Y4Mg5Sc2Ag3Sn2 (Pmmm) / ML-r2SCAN / volume-normalised absorption cross-section of a small spherical particle in water over 400–700 nm: 21.3 μm²/μm³
MoPd5Cu4 (P4/mmm, no. 123) / ML-r2SCAN / volume-normalised absorption cross-section of a small spherical particle in water over 400–700 nm: 15.1 μm²/μm³
La6SbS5 (C2/m, no. 12) / ML-r2SCAN / volume-normalised absorption cross-section of a small spherical particle in water over 400–700 nm: 21.3 μm²/μm³
Sr4YS5 (I4/m, no. 87) / ML-r2SCAN+rVV10 / volume-normalised absorption cross-section of a small spherical particle in water over 400–700 nm: 1.50 μm²/μm³
Y2NiZnC (P4/mmm, no. 123) / ML-r2SCAN / volume-normalised absorption cross-section of a small spherical particle in water over 400–700 nm: 20.3 μm²/μm³
YV3Si2 (P6/mmm) / ML-r2SCAN / volume-normalised absorption cross-section of a small spherical particle in water over 400–700 nm: 14.6 μm²/μm³
Ba2Zn3 (Cmcm) / ML-r2SCAN / volume-normalised absorption cross-section of a small spherical particle in water over 400–700 nm: 37.6 μm²/μm³
LaMgCuIn (F-43m, no. 216) / ML-r2SCAN / volume-normalised absorption cross-section of a small spherical particle in water over 400–700 nm: 17.1 μm²/μm³
Cr2Mo (I4/mmm) / ML-r2SCAN / volume-normalised absorption cross-section of a small spherical particle in water over 400–700 nm: 7.44 μm²/μm³
ScAgZnSn (I-4, no. 82) / ML-r2SCAN / volume-normalised absorption cross-section of a small spherical particle in water over 400–700 nm: 14.4 μm²/μm³
AgSrSb2Te4 (Pnma, no. 62) / ML-r2SCAN+rVV10 / volume-normalised absorption cross-section of a small spherical particle in water over 400–700 nm: 10.7 μm²/μm³
ZrRu (Pm-3m, no. 221) / ML-r2SCAN / volume-normalised absorption cross-section of a small spherical particle in water over 400–700 nm: 10.0 μm²/μm³